ML-r2SCAN+rVV10 with HSE06 band edges gives the V_Sn defect in MgSnSbP (I2_12_12_1) (defect formation energy minimized over growth conditions) (remark: further charges may be stable) a defect formation energy with E_F halfway between the VBM and CBM of 1.75 eV.

ML-r2SCAN with HSE06 band edges predicts that the Fe_Zn defect in sanmartinite (zinc tungstate) (defect formation energy minimized over growth conditions) (remark: further charges may be stable) has a defect formation energy with E_F halfway between the VBM and CBM of -0.61 eV.

ML-r2SCAN with HSE06 band edges predicts that the N_O defect in lead fluoride sulfate (C2/c) (defect formation energy minimized over growth conditions) (remark: further charges may be stable) has a defect formation energy with E_F halfway between the VBM and CBM of 2.39 eV.

ML-r2SCAN with HSE06 band edges gives the Cr_In defect in ZnInAlO4 (Cmcm) (defect formation energy minimized over growth conditions) (remark: further charges may be stable) a defect formation energy with E_F halfway between the VBM and CBM of 0.67 eV.

ML-r2SCAN with HSE06 band edges predicts that the Mg_Al defect in GaAlO3 (Pna2_1) (defect formation energy minimized over growth conditions) (remark: further charges may be stable) has a defect formation energy with E_F halfway between the VBM and CBM of 0.68 eV.

ML-r2SCAN+rVV10 with HSE06 band edges predicts that the Se_Al defect in CsAlSeS (P2_1/c) (defect formation energy minimized over growth conditions) (remark: further charges may be stable) has a defect formation energy with E_F halfway between the VBM and CBM of 1.63 eV.

ML-r2SCAN+rVV10 with HSE06 band edges predicts that a vanadium atom occupying a germanium lattice site in germanium monosulfide (Pnma) (defect formation energy minimized over growth conditions) (remark: further charges may be stable) has a defect formation energy with E_F halfway between the VBM and CBM of 1.48 eV.

ML-r2SCAN+rVV10 with HSE06 band edges predicts that the Ba_Au defect in AuPS4 (P-1) (defect formation energy minimized over growth conditions) (remark: further charges may be stable) has a defect formation energy with E_F halfway between the VBM and CBM of 2.48 eV.

ML-r2SCAN with HSE06 band edges gives the Ge_Ca defect in Ca2MgO3 (Cmc2_1) (defect formation energy minimized over growth conditions) (remark: further charges may be stable) a defect formation energy with E_F halfway between the VBM and CBM of 0.84 eV.

ML-r2SCAN with HSE06 band edges predicts that the Se_O defect in Hf7O11N2 (I2_13) (defect formation energy minimized over growth conditions) (remark: further charges may be stable) has a defect formation energy with E_F halfway between the VBM and CBM of 2.76 eV.

an ML model of the study of a defect (r2SCAN, against HSE06's band edges) predicts that the Mg_B defect in ZnAl2B28 (P1) (remark: further charges may be stable) has a defect formation energy at mid-gap under the most favorable growth conditions of 4.03 eV.

ML-r2SCAN with HSE06 band edges predicts that the Mn_Ca defect in calcium orthotellurate (R-3) (defect formation energy minimized over growth conditions) (remark: further charges may be stable) has a defect formation energy with E_F halfway between the VBM and CBM of 0.78 eV.